# Predictions of a model fitted to DFT (not simulated directly)

Crystal; Symmetry; Case; Theory; Remark; Result
Bi7As9O24; P1; -; ML-HSE06; -; predicted Eg 3.69 eV
In0.1875Ga0.8125N/Al0.5625Ga0.4375N on ZnO(10−10); -; -; ML-HSE06+SOC; this method failed a lab check; CBM of Al0.5625Ga0.4375N relative to In0.1875Ga0.8125N 0.99 eV
As2S3; Pnma; -; ML-r2SCAN+D4, without spin-orbit coupling; -; me* 0.46 mₑ
Pt(001)–NiGe(011) interface; -; -; ML-r2SCAN+rVV10; this method failed a lab check; reversible work per unit area to separate the interface into two free surfaces 3.56 J m⁻²
Cs4H2Te; Cmmm; -; ML-r2SCAN+rVV10; -; effective mass of holes 1.93 mₑ
CaLi2Te2(01-11) surface; P-3m1; -; ML-r2SCAN; -; VBM depth below vacuum 4.89 eV
AlIn3As4; P-43m; Sc atom occupying an Al lattice site (Sc_Al); ML-HSE06; further charges may be stable; (0/−1) thermodynamic transition level above the valence band edge 1.63 eV
VCsF6; R-3; -; ML-r2SCAN+U and HSE06; -; static k value 6.10
ZrHf3Ba16N16; P-1; -; ML-r2SCAN, averaged at 300 K, over all directions; -; ⟨mh*⟩ 3.6 mₑ
SrCoS2O8; R-3; -; ML-r2SCAN+U; -; effective mass of holes 6.7 mₑ
LiZnN(100) with a GaP(110) overlayer, fit 2; -; -; ML-r2SCAN+rVV10 with HSE06 band edges; -; VBM of GaP relative to LiZnN -0.18 eV
cubic KSbO3-type BiAgO3(100) surface; -; -; ML-r2SCAN+rVV10; -; E_surf 0.74 J m⁻²
CoBa6N5; P6_3/mcm; -; ML-r2SCAN; -; me* 2.11 mₑ
Sn(100)–SrVO3(110) interface; -; -; ML-r2SCAN+rVV10; this method failed a lab check; reversible work per unit area to separate the interface into two free surfaces 0.64 J m⁻²
Ta-Ba-O glass (cation ratio Ta:Ba = 90:10); -; -; ML-r2SCAN+rVV10; a learned potential made the glass; mass density 7.38 g/cm3
zirconium tantalum zinc oxide glass (Zr0.63Ta0.19Zn0.18O1.915); -; -; ML-r2SCAN; a learned potential made the glass; static dielectric constant 22.2
PdGe4; Ccce; -; ML-r2SCAN; -; ΔEf 0.00 eV atom⁻¹
Si-La-Ti-O glass (cation ratio Si:La:Ti = 78:19:3); -; -; ML-r2SCAN; a learned potential made the glass; energy of formation -3.08 eV atom⁻¹
CaLa3Si2Ge4Pt7; Cmcm; -; ML-r2SCAN; -; shear modulus 42.4 GPa
P21/c MoO2(010) on Fm-3m CdO(100), fit 2; -; -; ML-r2SCAN+rVV10 with HSE06 band edges; this method failed a lab check; Ec − EF at the interface -0.42 eV
largely disordered Ni3Zr on an a-ZrO2 substrate; -; -; ML-r2SCAN; "a learned potential made the glass; this method failed a lab check"; effective work function 3.81 eV
GaAs/In0.125Al0.875P0.8125Sb0.1875 on Si0.75Ge0.25(001); -; -; ML-HSE06+SOC; this method failed a lab check; VBM of GaAs relative to In0.125Al0.875P0.8125Sb0.1875 0.44 eV
HfNb on an a-SiO2 substrate; -; -; ML-r2SCAN; a learned potential made the glass; unrelaxed W_sep 3.03 J m⁻²
Ti2O(0001)/BaWO4(101) interface; -; -; ML-r2SCAN+rVV10; this method failed a lab check; work per unit area to separate the interface into two free surfaces 1.27 J m⁻²
Sb; R-3m; isolated Al solute atom; ML-r2SCAN+rVV10; -; solution energy relative to the elemental solute 0.34 eV
NaSbO3/LaScO3, pseudomorphic on BiSc0.75In0.25O3(001); -; -; an ML model of a dielectric-dependent hybrid+SOC; this method failed a lab check; VBM of NaSbO3 relative to LaScO3 -0.51 eV
CoLaSi2; R-3m; interchange of one Si atom and one La atom, charge: 0; ML-r2SCAN; -; total energy change on exchanging the positions of two nearby atoms 5.27 eV
GaCuMgSc; F-43m; -; ML-r2SCAN; -; ωp 5.47 eV
InSb/Ge0.46875Si0.53125, pseudomorphic on GaAs(110); -; -; ML-HSE06+SOC; this method failed a lab check; VBM of InSb relative to Si0.53125Ge0.46875 1.25 eV
aluminum zirconium germanium magnesium oxide glass (Al0.33Zr0.27Ge0.22Mg0.18O1.655); -; -; ML-r2SCAN; a learned potential made the glass; static dielectric constant 12.4
Ru3Zr2Se(20-1) surface; C2/m; -; ML-r2SCAN; -; vacuum work function 4.05 eV
C4SnCd7; P-1; -; ML-r2SCAN; -; ωp 4.13 eV